Task: estimate the ML-r2SCAN+rVV10 result for monoclinic MgCdTeSe(31-1) (space group Cc).
Answer: ionisation energy 5.96 eV